# Properties predicted by machine learning for materials that may not exist

[ML-r2SCAN+rVV10] amorphous Ni48Y36B16 oxynitride with 7% N (remark: a learned potential made the glass): formation energy E_f = -2.6 eV/atom
[ML-r2SCAN+rVV10] amorphous W71La18Ta11 oxynitride with 48% N (remark: a learned potential made the glass): formation energy E_f = -1.8 eV/atom
[ML-r2SCAN+rVV10] non-crystalline tantalum silicon magnesium oxide (Ta0.73Si0.21Mg0.06O2.305) (remark: a learned potential made the glass): formation energy E_f = -3.0 eV/atom
[ML-r2SCAN+rVV10] non-crystalline tin tungsten zinc oxide (Sn0.58W0.28Zn0.14O2.14) (remark: a learned potential made the glass): formation energy E_f = -1.9 eV/atom
[ML-r2SCAN+rVV10] non-crystalline indium strontium oxide (In0.61Sr0.39O1.305) (remark: a learned potential made the glass): formation energy E_f = -2.2 eV/atom
[ML-r2SCAN+rVV10] amorphous B67Cu14Si10La9 oxide (remark: a learned potential made the glass): formation energy E_f = -2.6 eV/atom
[ML-r2SCAN+rVV10] non-crystalline Ge-Se-Te (32 at.% Se and 21 at.% Te, balance Ge) (remark: a learned potential made the glass): formation energy E_f = -0.1 eV/atom
[ML-r2SCAN+rVV10] non-crystalline Ni-Mo-H (25 at.% Mo and 6 at.% H, balance Ni, density 2.849 g/cm³) (remark: a learned potential made the glass): formation energy E_f = 0.3 eV/atom